Rough figures, taken from calculations and perturbed at random

crystal, case, functional, remark, result
monoclinic HfO2, 1NN complex of substitutional Lu on the Hf site with the La-on-Hf substitution, approximate HSE06, the host may rearrange around La_Hf–Lu_Hf(+2); the host may rearrange around La_Hf(+1), fixed-charge binding energy (q = +2) 1.04 eV
wurtzite GaN, C on Ga's site next to Ca on Ga's site, approximate HSE06, -, binding energy of the pair in charge state +1 1.78 eV